Machine-learning estimates, not calculations

crystal & method & remark & result \\
\hline
Chevrel-phase Mo3Te4(10-11) with a fcc Au(110) overlayer & estimated r²SCAN+rVV10 & - & separation work 1.2 J/m^2 \\
tetragonal K2MgH4(001) with a hexagonal TaSi2(0001) overlayer & estimated r²SCAN+rVV10 & this method failed a lab check: work of separation & separation work 1 J/m^2 \\
cubic KMgF3(100) with a L12 Ni3Si(100) overlayer & estimated r²SCAN+rVV10 & this method failed a lab check: work of separation & separation work 0.8 J/m^2 \\
L-Mg2NF(101) with an orthorhombic Co2Si(101) overlayer & estimated r²SCAN+rVV10 & this method failed a lab check: work of separation & separation work 1.6 J/m^2 \\
trigonal SrMg2As2(10-11) with a B2 VTc(110) overlayer & estimated r²SCAN+rVV10 & this method failed a lab check: work of separation & separation work 1.6 J/m^2 \\
orthorhombic La3TaO7(100) with a TiSi2(010) (Cmcm) overlayer & estimated r²SCAN+rVV10 & this method failed a lab check: work of separation & separation work 1.6 J/m^2 \\
tetragonal Mo3B2(201) with a monoclinic TaSe3(001) overlayer & estimated r²SCAN+rVV10 & - & separation work 1.8 J/m^2 \\
tetragonal YSi2(001) with a cubic BaNbO3(100) overlayer & estimated r²SCAN+rVV10 & - & separation work 2 J/m^2 \\
rhombohedral YOF(0001) with a monoclinic NbTe2(20-1) overlayer & estimated r²SCAN+rVV10 & this method failed a lab check: work of separation & separation work 0.4 J/m^2 \\
Cu(001)/MgGa2O4(001) interface & estimated r²SCAN+rVV10 & this method failed a lab check: a work of adhesion's change between two substrates & ideal work of separation (W_sep) 0.9 J/m^2 \\
Pm-3m TiRu(111) on P63mc MoN(11-20) & estimated r²SCAN+rVV10 & - & separation work 4 J/m^2 \\
P63/mmc Cr2AlC(0001) on Fm-3m ZrO2(111) & estimated r²SCAN+rVV10 & this method failed a lab check: work of separation & separation work 2 J/m^2 \\
palmierite-type Ba3P2O8(0001) with a hexagonal BaAgSb(0001) overlayer & estimated r²SCAN+rVV10 & - & separation work 0.6 J/m^2 \\
P213 RhSi(110) on Pm-3m NbIr3(110) & estimated r²SCAN+rVV10 & - & separation work 4.7 J/m^2 \\
orthorhombic Gd3NbO7(100) with a hexagonal Ti(0001) overlayer & estimated r²SCAN+rVV10 & this method failed a lab check: work of separation & separation work 2.7 J/m^2 \\
monoclinic NbSe3(001) with a 1T-PdTe2(0001) overlayer & estimated r²SCAN+rVV10 & - & separation work 0.4 J/m^2 \\
I4/mcm Co2B(211) on P-3m1 Ag2F(01-11) & estimated r²SCAN+rVV10 & - & separation work 2.2 J/m^2 \\
trigonal SrMg2Bi2(10-11) with a fcc Co(111) overlayer & estimated r²SCAN+rVV10 & this method failed a lab check: work of separation & separation work 1.5 J/m^2 \\
rhombohedral PdCoO2(01-15) with an orthorhombic Y4C5(110) overlayer & estimated r²SCAN+rVV10 & - & separation work 2.9 J/m^2 \\
hexagonal SrCuAs(11-20) with a trigonal Ge2Sb2Te5(0001) overlayer & estimated r²SCAN+rVV10 & - & separation work 0.7 J/m^2 \\
Rh(001) on RhSi(001) (FeSi structure) & estimated r²SCAN+rVV10 & this method has passed no lab check, and failed one on pairs that react & ideal work of separation (W_sep) 4.1 J/m^2 \\
hexagonal Nd(0001) with a cubic PtAl(111) overlayer & estimated r²SCAN+rVV10 & - & separation work 3.3 J/m^2 \\
cubic CoSi2(111) with a CsCl-type LiTl(111) overlayer & estimated r²SCAN+rVV10 & - & separation work 1.8 J/m^2 \\
Pt(001)/MgTiO3(0001) interface & estimated r²SCAN+rVV10 & this method failed a lab check: a work of adhesion's change between two substrates & ideal work of separation (W_sep) 1.1 J/m^2 \\